{"compound": "lutetium copper nitride Lu₂CuN₂", "space_group": "I4/mmm", "system": "neutral N vacancy defect (v(N)), N-rich", "method": "ML-DFT-r2SCAN", "formation energy E_f [eV]": 3.61}